non-crystalline Si21.4Y9.4La6.7O53.8N8.8
functional: ML-DFT (r2SCAN)
remark: a learned potential made the glass
energy of formation per atom: -3.03 eV atom⁻¹

amorphous As oxynitride with 35% N
functional: ML-DFT (r2SCAN)
remark: a learned potential made the glass
energy of formation per atom: -1.20 eV atom⁻¹

non-crystalline silicon yttrium aluminum oxide (Si0.52Y0.3Al0.18O1.76)
functional: ML-DFT (r2SCAN)
remark: a learned potential made the glass
energy of formation per atom: -3.22 eV atom⁻¹

amorphous Sb82La18 oxynitride with 18% N
functional: ML-DFT (r2SCAN)
remark: a learned potential made the glass
energy of formation per atom: -1.77 eV atom⁻¹

non-crystalline SiTe2Se
functional: ML-r²SCAN+D3
remark: a learned potential made the glass
energy of formation per atom: -0.08 eV atom⁻¹

non-crystalline aluminum germanium magnesium oxide (Al0.4Ge0.37Mg0.23O1.57)
functional: ML-DFT (r2SCAN)
remark: a learned potential made the glass
energy of formation per atom: -2.67 eV atom⁻¹

non-crystalline Si31.9Ti3.4Mg2.3O41.9N20.6
functional: ML-DFT (r2SCAN)
remark: a learned potential made the glass
energy of formation per atom: -2.23 eV atom⁻¹

non-crystalline Ga26.5Y13.9Al3O39.6N17
functional: ML-DFT (r2SCAN)
remark: a learned potential made the glass
energy of formation per atom: -2.22 eV atom⁻¹

non-crystalline Al-Se-S-Si (27 at.% Se, 21 at.% S and 6 at.% Si, balance Al)
functional: ML-r²SCAN+D3
remark: a learned potential made the glass
energy of formation per atom: -0.85 eV atom⁻¹

amorphous Sb46Al40Sr14 oxide
functional: ML-DFT (r2SCAN)
remark: a learned potential made the glass
energy of formation per atom: -2.50 eV atom⁻¹

amorphous Si58Y42 oxynitride with 38% N
functional: ML-DFT (r2SCAN)
remark: a learned potential made the glass
energy of formation per atom: -2.55 eV atom⁻¹

non-crystalline S-Si-Ga-Ge (27 at.% Si, 17 at.% Ga and 16 at.% Ge, balance S)
functional: ML-r²SCAN+D3
remark: a learned potential made the glass
energy of formation per atom: -0.32 eV atom⁻¹

non-crystalline silicon yttrium oxide (Si0.53Y0.47O1.765)
functional: ML-DFT (r2SCAN)
remark: a learned potential made the glass
energy of formation per atom: -3.34 eV atom⁻¹

non-crystalline magnesium silicon aluminum titanium oxide (Mg0.42Si0.34Al0.15Ti0.09O1.505)
functional: ML-DFT (r2SCAN)
remark: a learned potential made the glass
energy of formation per atom: -2.99 eV atom⁻¹

amorphous Si64Ti21Ta15 oxynitride with 7% N
functional: ML-DFT (r2SCAN)
remark: a learned potential made the glass
energy of formation per atom: -2.79 eV atom⁻¹

non-crystalline silicon tantalum aluminum oxide (Si0.7Ta0.18Al0.12O2.03)
functional: ML-DFT (r2SCAN)
remark: a learned potential made the glass
energy of formation per atom: -2.94 eV atom⁻¹

amorphous Si75Sr15Ta10 oxide
functional: ML-DFT (r2SCAN)
remark: a learned potential made the glass
energy of formation per atom: -2.99 eV atom⁻¹

non-crystalline scandium silicon oxide (Sc0.55Si0.45O1.725)
functional: ML-DFT (r2SCAN)
remark: a learned potential made the glass
energy of formation per atom: -3.31 eV atom⁻¹

non-crystalline silicon lanthanum tantalum oxide (Si0.49La0.28Ta0.23O1.975)
functional: ML-DFT (r2SCAN)
remark: a learned potential made the glass
energy of formation per atom: -3.17 eV atom⁻¹

non-crystalline Si26Sr16.7O34.4N22.9
functional: ML-DFT (r2SCAN)
remark: a learned potential made the glass
energy of formation per atom: -2.33 eV atom⁻¹

amorphous Sb33Se67
functional: ML-r²SCAN+D3
remark: a learned potential made the glass
energy of formation per atom: -0.12 eV atom⁻¹

non-crystalline Si21.1Al15.9O56.7N6.3
functional: ML-DFT (r2SCAN)
remark: a learned potential made the glass
energy of formation per atom: -2.76 eV atom⁻¹

non-crystalline Al-Si-O (cation ratio Al:Si = 76:24)
functional: ML-DFT (r2SCAN)
remark: a learned potential made the glass
energy of formation per atom: -3.06 eV atom⁻¹

amorphous Ge21Si8Se71
functional: ML-r²SCAN+D3
remark: a learned potential made the glass
energy of formation per atom: -0.20 eV atom⁻¹